Machine-learning estimates, not calculations

1. GaAs (space group F-43m), Ta migration by the interstitial mechanism, zinc-blende, charge +2: ML-estimated hybrid DFT (HSE06) migration barrier 1.9 eV